Output of a DFT surrogate for real and hypothetical materials

[ML-r2SCAN] BeSe₅Zn₄(120) slab (I4̄): ionization potential (IP) = 6.01 eV
[ML-r²SCAN+rVV10] AcH₃O₃(123̄1) slab (P6₃/m): ionization potential (IP) = 5.54 eV